- Ta(110) on TaSi2(10−11) (C40 structure): ML-r2SCAN+rVV10 (remark: this method failed a lab check) work of separation 4.31 J/m²
- MnZrSnO6 (R3): ML-r2SCAN+U and HSE06 static dielectric constant 19.8
- a-Te0.42Si0.21Se0.21In0.16: ML-r2SCAN+rVV10 (remark: a learned potential made the glass) formation energy -0.22 eV/atom
- a-Nb0.7Ta0.23Ge0.07Ox: ML-r2SCAN with HSE06's shift (remark: a learned potential made the glass; this method failed a lab check) estimated Tauc gap 4.23 eV
- Ba5Li2Te6 (Pbam): ML-r2SCAN+rVV10 hole mass 0.84 m_e
- TiGeVO6 (No. 33): ML-r2SCAN+U estimated band gap 1.22 eV
- BaHg3Te4O2 (Cc): ML-HSE electronic permittivity 8.8
- amorphous aluminum zirconium hafnium oxynitride (Al0.51Zr0.26Hf0.23O0.891N0.569): ML-r2SCAN+rVV10 (remark: a learned potential made the glass) density 5.66 g/cm³
- Tl2ZnSiS4 (I-4), (110) surface: ML-r2SCAN+rVV10 surface energy 0.34 J/m2
- 1L-arsenene on a PtTe electrode: ML-r2SCAN+rVV10 with HSE06 band edges (remark: this method failed a lab check) electron barrier 1.10 eV
- Ti2N/ZnS(110) interface: ML-r²SCAN interface energy 0.56 J/m²
- Sr8Mn2PtN8 (No. 12): ML-r²SCAN estimated band gap 0.00 eV
- 1L-PbI2 on a Zn(10-10) electrode: ML-r2SCAN+rVV10 unrelaxed work of separation 0.25 J/m²
- amorphous SiO2/HfO2 interface modified by an oxide layer of 75 at.% Ta and 25 at.% Bi on a cation basis: ML-r²SCAN (remark: a learned potential made the glass; this method failed a lab check; the HfO2 is largely crystalline) threshold shift -0.369 V
- Ru6AlGa5 (No. 71): ML-r²SCAN bulk modulus 225 GPa
- MnNi5Br6F6 (No. 4): ML-r2SCAN+U mean electron effective mass 14.4 m_e